Machine-learning estimates, not calculations

estimated HSE06 run on anatase (TiO2), Zn at a site normally held by Ti immediately neighbouring an interstitial Be atom (remark: shallow levels aren't counted) finished: E(+2/0) − E_VBM = 0.94 eV
estimated HSE06 run on alpha-quartz SiO2 [P3221], O_Si-K_i complex (remark: shallow levels aren't counted) finished: transition level above valence band (0/-1) = 4.02 eV
estimated HSE06 run on m-HfO2, K on Hf's site next to Sn on Hf's site (remark: shallow levels aren't counted) finished: transition level above valence band (+1/0) = 0.89 eV
estimated HSE06 run on 4H-SiC, Sc_Si substitution next to a Li atom at an interstitial site (remark: shallow levels aren't counted) finished: transition level above valence band (+1/0) = 0.12 eV